TaCe3Te6 (space group C2/m, monoclinic) by ML-DFT (r2SCAN) => elastic constant (C33) 75 GPa
YAg3Se3 (space group R-3, rhombohedral) by ML-DFT (r2SCAN) => elastic constant (C33) 80 GPa